Machine-learning estimates, not calculations

According to ML-predicted r2SCAN+rVV10, hexagonal NbSi2(0001) on top of monoclinic Pt3Si(11-1) has a work of separation of 3.94 J/m2.

At the ML-predicted r2SCAN+rVV10 level, hexagonal V2AlC(0001) on top of hexagonal Be(0001) shows a work of separation of 4.47 J/m2.